Surrogate-model predictions for possibly hypothetical materials (not first-principles results).

ML-HSE run on Rb4Mn2(Zr2O7)F6 (P2/c) finished: predicted bandgap = 2.85 eV